Machine-learning estimates, not calculations

ML-r2SCAN+rVV10 predicts that Fm-3m K2PdCl6(111) on P42/mnm MgF2(110) has a work of separation of 0.29 J/m².
ML-r2SCAN+rVV10 predicts that the yttrium diboride (10-10) [P6/mmm]/InGaO3(10-10) [P63/mmc] interface (remark: this method failed a lab check: work of separation) has a work of separation of 2.79 J/m².
ML-r2SCAN+rVV10 predicts that P63/mmc AuSn(0001) on Fm-3m CoSi2(111) has a work of separation of 2.23 J/m².
ML-r2SCAN+rVV10 gives I-43d Y2C3(100) on F-43m GaAs(100) (remark: this method failed a lab check: work of separation) a work of separation of 2.2 J/m².
ML-r2SCAN+rVV10 gives the ZrRh3(111) [Pm-3m]/niobium(111) [Im-3m] interface a work of separation of 4.57 J/m².
ML-r2SCAN+rVV10 gives Re(0001) on LaOBr(001) (matlockite structure) (remark: this method failed a lab check: a work of adhesion's change between two substrates) a work of separation of 0.52 J/m².
ML-r2SCAN+rVV10 predicts that the niobium phosphide (001) [I41md]/magnesium sulfide (100) [Fm-3m] interface (remark: this method failed a lab check: work of separation) has a work of separation of 1.72 J/m².
ML-r2SCAN+rVV10 predicts that the titanium diantimonide (110) [I4/mcm]/tin dioxide (101) [P42/mnm] interface (remark: this method failed a lab check: work of separation) has a work of separation of 3.06 J/m².
ML-r2SCAN+rVV10 predicts that the SrMg(100) [Pm-3m]/ZrCoBi(110) [F-43m] interface (remark: this method failed a lab check: work of separation) has a work of separation of 1.99 J/m².
ML-r2SCAN+rVV10 gives the ZrNi3(10-10) [P63/mmc]/tantalum(110) [Im-3m] interface a work of separation of 4.86 J/m².
ML-r2SCAN+rVV10 predicts that P4/mmm FePd(101) on Fm-3m LaMg3(110) has a work of separation of 2.94 J/m².
ML-r2SCAN+rVV10 predicts that the nickel(111) [Fm-3m]/zinc oxide (10-10) [P63mc] interface (remark: this method failed a lab check: work of separation) has a work of separation of 1.8 J/m².
ML-r2SCAN+rVV10 gives the BiTi8O7(010) [Cmmm]/zinc thiogallate (100) [I-4] interface (remark: this method failed a lab check: work of separation) a work of separation of 0.83 J/m².
ML-r2SCAN+rVV10 gives the actinium(110) [Fm-3m]/tantalum iridium telluride (001) [Pmn21] interface a work of separation of 1.23 J/m².
ML-r2SCAN+rVV10 predicts that the molybdenum dioxide (10-1) [P21/c]/SrCaSi(001) [Pnma] interface (remark: this method failed a lab check: work of separation) has a work of separation of 2.04 J/m².
ML-r2SCAN+rVV10 predicts that a film of CuPd(110) on cadmium fluoride (111) (remark: this method failed a lab check: a work of adhesion's change between two substrates) has a work of separation of 0.83 J/m².
ML-r2SCAN+rVV10 gives the nickel nitride (0001) [P6322]/potassium tantalate (110) [Pm-3m] interface (remark: this method failed a lab check: work of separation) a work of separation of 1.38 J/m².
ML-r2SCAN+rVV10 gives the indium tantalate (010) [P2/c]/yttrium orthoferrite (110) [Pnma] interface a work of separation of 1.93 J/m².
ML-r2SCAN+rVV10 gives the gallium phosphide (111)A [F-43m]/zinc sulfide (111)A [F-43m] interface a work of separation of 1.1 J/m².
ML-r2SCAN+rVV10 gives the vanadium(100) [Im-3m]/Hf2Ge(101) [I4/mcm] interface a work of separation of 3.64 J/m².
ML-r2SCAN+rVV10 predicts that the molybdenum disilicide (110) [I4/mmm]/tungsten disilicide (001) [I4/mmm] interface has a work of separation of 3.19 J/m².
ML-r2SCAN+rVV10 predicts that the tin(IV) fluoride (001) [I4/mmm]/zinc gallium telluride (100) [I-4] interface has a work of separation of 0.21 J/m².
ML-r2SCAN+rVV10 gives the gold(100) [Fm-3m]/yttrium phosphate (110) [I41/amd] interface (remark: this method failed a lab check: work of separation) a work of separation of 0.6 J/m².
ML-r2SCAN+rVV10 gives Pm-3m SrMg(111) on Fm-3m TiN(100) a work of separation of 1.18 J/m².
ML-r2SCAN+rVV10 gives the divanadium carbide (111) [Pbcn]/VNi3(101) [I4/mmm] interface a work of separation of 5.07 J/m².
ML-r2SCAN+rVV10 gives Pm-3m PrMg(100) on Pm-3m PrHg(110) a work of separation of 1.9 J/m².
ML-r2SCAN+rVV10 gives the Ta5B6(010) [Cmmm]/dicobalt boride (101) [I4/mcm] interface a work of separation of 5.43 J/m².
ML-r2SCAN+rVV10 predicts that the Ti2InN(10-10) [P63/mmc]/tin dioxide (100) [P42/mnm] interface (remark: this method failed a lab check: work of separation) has a work of separation of 2.42 J/m².
ML-r2SCAN+rVV10 predicts that the SrSn(001) [Cmcm]/samarium(0001) [P63/mmc] interface has a work of separation of 1.5 J/m².
ML-r2SCAN+rVV10 predicts that the Co2MnAl(111) [Fm-3m]/vanadium aluminum carbide (0001) [P63/mmc] interface has a work of separation of 5.23 J/m².
ML-r2SCAN+rVV10 gives Ibam SiSe2(110) on F-43m SiGe(110) a work of separation of 0.33 J/m².
ML-r2SCAN+rVV10 gives the NbGa3(101) [I4/mmm]/SrBi2O4(100) [C2/m] interface (remark: this method failed a lab check: work of separation) a work of separation of 0.46 J/m².